# Surrogate-model predictions for materials that may not exist

Calculations on In8Cu4Ag6Ge3 [C2/m] with ML-DFT (r2SCAN) yield a reflectance at 633 nm of 76.9 %.
With ML-r2SCAN shifted to the HSE06 gap, we obtain for Li2CePuSe4 [P2/m] a predicted excess of the optical onset over the energy gap of 0.166 eV.
With ML-DFT (r2SCAN), we obtain for Ba7CuAu4 [Cm] a maximum local moment m_max of 0.040 Bohr magnetons.
With ML-DFT (r2SCAN), we obtain for NbW6Mo5 [Immm] a Debye characteristic temperature of 407 K.
Calculations on CoBAuC2 [Pmmn] with ML-r2SCAN + SOC yield a band gap E_g including spin-orbit coupling (r2SCAN) of 0.28 eV.
Calculations on ordered AlSb0.25As0.75 [P-43m] (for T = 300 K) with ML-r2SCAN+rVV10 yield a median heat-carrier MFP of 338 nm.
Calculations on LiSr7Ge3H3 [Pnna] with ML-r2SCAN shifted to the HSE06 gap yield an optical anisotropy Δn in the long-wavelength limit of 0.072.
Calculations on BTiOS2 [P4/nmm] with ML-r2SCAN+rVV10 yield a ρ_calc of 3.11 g/cc.
Calculations on BaSr2RuO5 [Immm] with ML-DFT (r2SCAN) yield a spin wave (SW) bandwidth W_SW of 246 meV.
With ML-DFT (r2SCAN), we obtain for ZrNbCr4B8 [Aea2] an interband part of Im ε(ω) at a photon energy of 0.75 eV of 49.6.
With ML-r2SCAN+U and HSE06, we obtain for MgNi3Cr8O16 [P-4m2] a centre of the most intense infrared absorption band of 486 1/cm.
With ML-DFT (r2SCAN), we obtain for SrCaMg2Sn2 [Pnma] a reflectance at 550 nm of 58.5 %.